Estimated by a model fitted to DFT

According to ML-estimated r²SCAN+rVV10, RuO₂(110) covered by YMg(110) has a work of separation of 5.76 J/m².
According to ML-estimated r²SCAN+rVV10, R-3m RbLuS2(10-14) on F-43m ZnSe(110) has a work of separation of 0.58 J/m².
At the ML-estimated r²SCAN+rVV10 level, R-3 MgPSe3(0001) on Pnma Ca3SiO(110) shows a work of separation of 1.18 J/m².
According to ML-estimated r²SCAN+rVV10, I41md NbP(001) on Fm-3m HfC(100) has a work of separation of 5.12 J/m².
At the ML-estimated r²SCAN+rVV10 level, Au(001) on LaScO3(100) (orthorhombic perovskite structure) (remark: this method failed a lab check: a work of adhesion's change between two substrates) shows a work of separation of 1.07 J/m².
At the ML-estimated r²SCAN+rVV10 level, CsICl₂(101̄1) covered by hexagonal C(0001) (remark: this method failed a lab check: work of separation) shows a work of separation of 0.25 J/m².
At the ML-estimated r²SCAN+rVV10 level, K₃Bi(0001) covered by SrCN₂(112̄0) shows a work of separation of 0.52 J/m².
According to ML-estimated r²SCAN+rVV10, HfB₁₂(110) covered by YPt₂(110) has a work of separation of 4.35 J/m².
At the ML-estimated r²SCAN+rVV10 level, LiI(111) covered by TiSi(001) (remark: this method failed a lab check: work of separation) shows a work of separation of 0.63 J/m².
According to ML-estimated r²SCAN+rVV10, TiRe(110) covered by Pd₃Sn(100) has a work of separation of 4.51 J/m².
At the ML-estimated r²SCAN+rVV10 level, LiZnN(100) covered by cubic TaN(100) (remark: this method failed a lab check: work of separation) shows a work of separation of 2.05 J/m².
At the ML-estimated r²SCAN+rVV10 level, P4/mcc NbTe4(100) on P63/mmc PtSn(10-10) shows a work of separation of 0.7 J/m².